Estimated by a model fitted to DFT

{"compound": "TiIr3(110) with a ScSi(010) overlayer", "method": "ML-estimated r2SCAN+rVV10", "W_sep [J/m²]": 5.3}